Estimated by a model fitted to DFT

compound  theory  remark  work of separation [J/m²]
TaS2(0001) (P6_3/mmc) grown on RuSb2(010) (Pnnm)  surrogate r2SCAN+rVV10  this method failed a lab check: work of separation  0.9
Pd4S(001) (P-42_1c) grown on ZnO(10-10) (P6_3mc)  surrogate r2SCAN+rVV10  this method failed a lab check: work of separation  1.8
Nb(110) (Im-3m) grown on NdZn(100) (Pm-3m)  surrogate r2SCAN+rVV10  -  2.9
Na(110) deposited on Ti-terminated CaTiO3(010) (orthorhombic perovskite type)  surrogate r2SCAN+rVV10  this method failed a lab check: a work of adhesion's change between two substrates  1.2
RbLaO2(0001) (R-3m) grown on Mg2Si(111) (Fm-3m)  surrogate r2SCAN+rVV10  -  0.2
Pd7Se2(100) (P2_1/c) grown on V2O5(001) (P2_1/m)  surrogate r2SCAN+rVV10  this method failed a lab check: work of separation  0.7
NbN(10-10) (P-6m2) grown on PrMg2(110) (Fd-3m)  surrogate r2SCAN+rVV10  -  2.7
La4Ti3O12(01-12) (R-3) grown on InPS4(100) (I-4)  surrogate r2SCAN+rVV10  -  0.4
Ho(0001) (P6_3/mmc) grown on TaMoN(001) (P4/nmm)  surrogate r2SCAN+rVV10  -  2.6
YRh2(110) (Fd-3m) grown on GdTaO4(010) (P2/c)  surrogate r2SCAN+rVV10  this method failed a lab check: work of separation  1.6
Ce(001) deposited on RuB2(210) (ruthenium diboride type)  surrogate r2SCAN+rVV10  this method has passed no lab check, and failed one on pairs that react  3.8
KYS2(10-14) (R-3m) grown on BaTiO3(110) (P4mm)  surrogate r2SCAN+rVV10  -  1.1
YZn(100) (Pm-3m) grown on Dy(10-10) (P6_3/mmc)  surrogate r2SCAN+rVV10  -  2.4
ThOS(001) (P4/nmm) grown on SnO(001) (P4/nmm)  surrogate r2SCAN+rVV10  -  0.7
Bi2S3(100) (Pnma) grown on CuGaSe2(110) (I-42d)  surrogate r2SCAN+rVV10  -  0.4
P4/mmm BaNb7O9(001) on I4/mcm TiSb2(110)  surrogate r2SCAN+rVV10  -  1
R-3m YOF(0001) on P63/mmc K3P(10-10)  surrogate r2SCAN+rVV10  -  0.3
YZn(110) (Pm-3m) grown on InP(110) (F-43m)  surrogate r2SCAN+rVV10  this method failed a lab check: work of separation  1.9
I41md NbAs(103) on P21/c HfO2(10-1)  surrogate r2SCAN+rVV10  this method failed a lab check: work of separation  0.9
SnSe(010) (Cmcm) grown on SrAgP(10-10) (P6_3/mmc)  surrogate r2SCAN+rVV10  -  0.6
Ti(10-10) (P6_3/mmc) grown on InAs(100) (F-43m)  surrogate r2SCAN+rVV10  this method failed a lab check: work of separation  3.1
CoSi(100) (P2_13) grown on ZnTe(100) (F-43m)  surrogate r2SCAN+rVV10  this method failed a lab check: work of separation  1.3
Fm-3m Au(100) on Fm-3m PbF2(110)  surrogate r2SCAN+rVV10  this method failed a lab check: work of separation  0.5
PbI2(0001) (P6_3mc) grown on As2SO6(001) (P2_12_12)  surrogate r2SCAN+rVV10  -  0.2